Machine-learning estimates, not calculations

Crystal	Space group	System	Functional	Result
θ-Al₂O₃	C2/m	nearest-neighbor Y_{Al}–Y_{Al} pair	ML-predicted HSE06	pairing energy (positive if bound) for neutral defects 0 eV
m-HfO₂	-	nearest-neighbor B_{Hf}–W_{Hf} pair	ML-estimated HSE06	pairing energy (positive if bound) for (B_{Hf}–W_{Hf})³⁻ formed from B_{Hf}²⁻ + W_{Hf}⁻ 0.13 eV
wurtzite AlN	-	nearest-neighbor Ga_{Al}–Mnᵢ pair	estimated HSE06	pairing energy (positive if bound) for (Ga_{Al}–Mnᵢ)⁻ formed from Ga_{Al}⁰ + Mnᵢ⁻ 0.28 eV
wurtzite GaN	P6₃mc	nearest-neighbor La_{Ga}–Sc_{Ga} pair	ML-predicted HSE06	pairing energy (positive if bound) for Fermi level at the valence band maximum 0.08 eV
4H-SiC	P6₃mc	nearest-neighbor P_{Si}–Beᵢ pair	ML-predicted HSE06	pairing energy (positive if bound) for neutral defects 0.29 eV
monoclinic InGaZnO₄	P2/m	nearest-neighbor Li_{In}–Sn_{Zn} pair, ordered mixed crystal	surrogate HSE06	pairing energy (positive if bound) for (Li_{In}–Sn_{Zn})²⁺ formed from Li_{In}⁰ + Sn_{Zn}²⁺ 0.31 eV
zinc-blende GaP	F4̄3m	nearest-neighbor Ca_{Ga}–Sc_{Ga} pair	ML-predicted HSE06	pairing energy (positive if bound) for neutral defects -0.02 eV
zinc-blende GaAs	F4̄3m	nearest-neighbor Ga_{As}–La_{Ga} pair	ML-HSE06	pairing energy (positive if bound) for (Ga_{As}–La_{Ga})⁺ formed from Ga_{As}⁺ + La_{Ga}⁰ 0.48 eV